Learned estimates of DFT results

With ML-r2SCAN+U, we obtain for a neutral missing O atom in LiPHfO₄ (space group Cmcm, orthorhombic) (oxygen chemical potential at its upper limit) an E_f of 5.20 eV.